Machine-learning estimates, not calculations

Q: What does ML-predicted r2SCAN+rVV10 give for Pm-3m TbMg(110) on P42/mnm TiO2(110) (remark: this method failed a lab check: work of separation)?
A: The work of separation (WoS) is 2.85 J m-2.

Task: estimate the ML-predicted r2SCAN+rVV10 result for HfMo2(100) on a dizirconium silicide (101) substrate.
Answer: work of separation (WoS) 4.48 J m-2

Task: estimate the ML-predicted r2SCAN+rVV10 result for beryllium carbide (111) on a magnesium germanide (110) substrate.
Answer: work of separation (WoS) 0.53 J m-2

Task: estimate the ML-predicted r2SCAN+rVV10 result for the Mo-terminated trimolybdenum silicide (110)/lanthanum(001) interface (remark: this method has passed no lab check, and failed one on pairs that react).
Answer: interfacial cleavage energy 3.17 J m-2